Please note that all values here are machine-learned estimates of the indicated method's results, not actual calculations or measurements. Some random noise has been added.

Property: interfacial segregation energy; system: an interface between Rh2Si (Co2Si type) and silicon(111) containing an extra Ni atom between lattice sites (remark: an idealized interface); ML-DFT (r2SCAN) value: about -1.98 eV.
Note that the ML-DFT (r2SCAN) bulk-to-interface segregation energy for W at an interstitial site at the interface of ruthenium on silicon(111) (remark: an idealized interface) is -2.3 eV.
In this work, the best-site segregation energy for a single Mn interstitial sitting between the MoNi4 (relaxed from COD 1523776) film and the silicon(111) surface (remark: an idealized interface) at the ML-DFT (r2SCAN) level is about -2.3 eV.
At the ML-DFT (r2SCAN) level, the segregation energy (minimum dopant energy over interface sites minus its energy within the semiconductor) for a single N interstitial sitting between the Mo3Ge film and the silicon(111) surface (remark: an idealized interface) is -2.31 eV.
We consider Al on the Si sublattice placed at the Ti2Pd (relaxed from COD 1522585)-on-SiGe(001) interface (remark: an idealized interface), for which the ML-DFT (r2SCAN) interface segregation energy (referenced to the dopant inside the semiconductor, negative if the best interface site attracts it) is about -1.36 eV.
Note on an interface between molybdenum and silicon(001) containing the Ni_i defect (remark: an idealized interface): dopant segregation energy with ML-DFT (r2SCAN) is -1.7 eV.
Density functional theory with ML-DFT (r2SCAN) puts the segregation energy (energy change on moving the dopant from inside the semiconductor to its most stable interface site) for the B_Si substitutional defect at the junction of manganese monosilicide and SiGe(001) (remark: an idealized interface) at -0.7 eV.
For a system consisting of the ditantalum boride (relaxed from COD 1511330)/silicon(111) heterointerface hosting Cl at an interstitial site (remark: an idealized interface), the ML-DFT (r2SCAN) segregation energy (dopant energy at the best interface site minus that inside the semiconductor) is -3.16 eV.
ML-DFT (r2SCAN) predicts the segregation energy (best interface site versus semiconductor bulk, negative values favour pile-up) for substitutional C on the Si site at the buried interface of Hf0.7Ga0.3O1.85-covered SiGe3(001) (remark: an idealized interface; a learned potential made the glass) to be about -0.9 eV.
The ML-DFT (r2SCAN) dopant segregation energy (positive if the dopant prefers the semiconductor interior to every interface site) for an extra Mn atom between lattice sites placed at the osmium (hcp)-on-germanium(110) interface (remark: an idealized interface) is -2.4 eV.
In the case of the Ru interstitial sitting between the yttrium film and the germanium(111) surface (remark: an idealized interface), the segregation energy (best interface site versus semiconductor bulk, negative values favour pile-up) from ML-DFT (r2SCAN) is -1.45 eV.
In the case of the Ta interstitial located at the silicon(110)/strontium (fcc) boundary (remark: an idealized interface), the bulk-to-interface transfer energy (dopant energy at the best interface site minus that in the semiconductor) from ML-DFT (r2SCAN) is -1.0 eV.
At the ML-DFT (r2SCAN) level, the segregation energy for ScNiSi (relaxed from COD 1523283) on silicon(111) with an interstitial Ni atom at the interface (remark: an idealized interface) is about -0.98 eV.
The ML-DFT (r2SCAN) functional places the segregation energy per dopant atom for interstitial Sc at the La0.8Si0.2O1.6/silicon(001) interface (remark: an idealized interface; a learned potential made the glass) at -2.1 eV.
